Formula & Method & Remark & Mean coordination \\
\hline
glassy Ti$_{16}$Ge$_{15}$Se$_{56}$S$_{13}$ & ML-r²SCAN+rVV10 & a learned potential made the glass & 3 \\